Rough figures, taken from calculations and perturbed at random

Formula; Symmetry; Case; Method; Remark; Result
α-Al2O3; -; Ti at the Al position adjacent to Si at the Al position (Ti(Al)–Si(Al)); approximate HSE06; -; binding energy (positive if they attract) (Si_Al(+1) + Ti_Al(+1) → Si_Al–Ti_Al(+2)) -0.12 eV
4H-SiC; -; Sc at the Si position adjacent to F at the C position (Sc(Si)–F(C)); approximate HSE06; -; binding energy (positive if they attract) (F_C(0) + Sc_Si(-1) → F_C–Sc_Si(-1)) 2.19 eV
m-HfO2; -; W at the Hf position adjacent to Sn at the Hf position (W(Hf)–Sn(Hf)); approximate HSE06; -; binding energy (positive if they attract) (Sn_Hf(0) + W_Hf(0) → Sn_Hf–W_Hf(0)) -0.87 eV
GaN; P6_3mc, #186; diffusion of interstitial Ru, wurtzite, +2 charge state; approximate HSE06; "At the highest saddle the closed shell isn't the lowest electronic state; If the spin changes on the way, to 2 unpaired electrons, the barrier in r2SCAN could be as low as 2.25 eV; If the spin changes on the way, to 2 unpaired electrons, the barrier in HSE06 could be as low as 2.46 eV"; migration barrier (within the (0 0 1) plane) 2.36 eV
ordered Hf0.5Zr0.5O2; Pc, #7; diffusion of interstitial Cr, ordered ferroelectric, neutral, unpaired electrons: 2; approximate r2SCAN; "If the spin changes on the way, to 4 unpaired electrons, the barrier in r2SCAN could be as low as 1.94 eV; If the spin changes on the way, to 4 unpaired electrons, the barrier in HSE06 could be as low as 1.79 eV"; migration barrier (along [1 0 0]) 1.89 eV
cubic Y2O3; Ia-3, #206; Hf at the Y position adjacent to Ca at the Y position (Hf(Y)–Ca(Y)); approximate HSE06; -; binding energy (positive if they attract) (Ca_Y(0) + Hf_Y(+1) → Ca_Y–Hf_Y(+1)) 0.33 eV
alpha-quartz SiO2; P3_221, #154; missing Si atom adjacent to Zr at the Si position (v(Si)–Zr(Si)); approximate HSE06; "a lower state of Zr_Si–v_Si(+1) may be missing; Zr_Si–v_Si can rearrange into a lower defect"; transition level above valence band (+1/0) 1.24 eV
monoclinic ZrO2; P2_1/c, #14; Nb at the Zr position adjacent to F at the O position (Nb(Zr)–F(O)); approximate HSE06; -; transition level above valence band (+1/0) 3.85 eV
SnO2; P4_2/mnm, #136; diffusion of interstitial Au, rutile, +1 charge state; approximate r2SCAN; -; migration barrier (along [0 0 1]) 0.28 eV
c-Si; -; Co interstitial defect (Co(i)); approximate HSE06; -; transition level above valence band (+1/0) 0.47 eV
zinc-blende GaAs; F-43m, #216; missing Ga atom adjacent to C at the As position (v(Ga)–C(As)); approximate HSE06; C_As–v_Ga can rearrange into a lower defect; transition level below conduction band (-1/-2) 0.58 eV
Ga2O3; C2/m, #12; diffusion of interstitial Ta, β-phase, +5 charge state; approximate HSE06; "In r2SCAN a form with the displaced host atom further from the guest, or the host further rearranged, lies up to 0.3 eV below the lowest compact form; The r2SCAN search in 240 sites also met a path whose top is at only about 1.6 eV"; migration barrier (along [0 1 0]) 2.2 eV